K2Ce(PO4)2 [P21/c] by ML-DFT-HSE06 => estimated bandgap energy 3.22 eV
PtIr6Bi2 [P-62m] by ML-DFT-HSE06 => estimated bandgap energy 0.00 eV
Ba3Sc2HfO8 (1 0 0) surface [P4/mmm] by ML-DFT-r2SCAN => surface energy γ 1.05 J m-2
C2/m Ga4GeO8(20-1)/P42/mmc PtS(101) stack by ML-r²SCAN+rVV10 with HSE06 band edges => ΔEv (Ga4GeO8 relative to PtS) -3.38 eV
CoNi7Sn4Ge14Ru7 [Pmc21] by ML-DFT-r2SCAN => E_form -0.23 eV atom⁻¹
GaTi2VO8 [I-42m] by ML-DFT-r2SCAN => estimated bandgap energy 1.87 eV
BeHgGe2As4 (1 1 2) surface [I-4] by ML-r²SCAN+rVV10 => ionization energy 5.16 eV
Nb4W5 [I4/mmm], (109) surface by ML-DFT-r2SCAN => E_vac − EF 4.66 eV